Neural-network predictions for real and hypothetical materials.

Task: estimate the ML-r2SCAN result for SePd<sub>3</sub>Cu<sub>12</sub> (P4/mmm, no. 123).
Answer: L* 81.9

Task: estimate the ML-r2SCAN result for Sr<sub>2</sub>Ag<sub>3</sub>Au (Fmmm, no. 69).
Answer: L* 81.3

Q: What does ML-r2SCAN give for InNi<sub>3</sub>Pd<sub>18</sub> (R-3m, no. 166)?
A: The L* is 85.1.

Task: estimate the ML-r2SCAN result for Sr<sub>2</sub>Zn<sub>3</sub>Ge<sub>5</sub> (Ibam, no. 72).
Answer: L* 78.4

Q: What does ML-r2SCAN give for PtBa<sub>3</sub>Ag<sub>4</sub> (P4/mmm, no. 123)?
A: The L* is 73.2.

Task: estimate the ML-r2SCAN result for Sr<sub>3</sub>Ca<sub>14</sub>Mg<sub>10</sub>Rh<sub>2</sub> (Pmmn, no. 59).
Answer: L* 85.8

Task: estimate the ML-r2SCAN result for SiBiCuSn (I-4m2).
Answer: L* 82.9

Q: What does ML-r²SCAN+rVV10 give for CaBi<sub>5</sub> (Cmmm, no. 65)?
A: The L* is 88.7.

Task: estimate the ML-r2SCAN result for IrMo<sub>14</sub>Cr (P4/mmm, no. 123).
Answer: L* 82.7

Q: What does ML-r2SCAN give for GaSbPd<sub>4</sub>N<sub>2</sub> (Cc, no. 9)?
A: The L* is 75.4.

Q: What does ML-r2SCAN give for SiZnGa<sub>2</sub> (P4/mmm, no. 123)?
A: The L* is 94.0.

Task: estimate the ML-r2SCAN result for V3W2Sb6 (Cmmm).
Answer: L* 76.0